Estimates, from a fitted model

ML-estimated static dielectric constant:
LaNa2RbO3 = 14.4
cubic PrSbO4 (Fm-3m, cubic) = 15.4
Sr4NdAl3O10 = 13.1
Sr3MgO4 = 13.3
CoCr0.36Fe1.64O4 = 16.0
PbSn0.71Ti0.29O3 = 293
PbBr4 = 9.2
FeAl2S4 = 10.4
Sr2Si5NiO13 = 7.2
Hf0.97Y0.03O1.943 = 19.4
ordered SrBr0.8Cl1.2 = 7.8
Ca4RuO6 = 15.2
FeBi2MnO6 = 42.9
Ni0.0846Ga0.0074Fe2.902O4 = 21.8
Al3RbTe8O21 = 15.6
NbHoSiTe6 = 18.2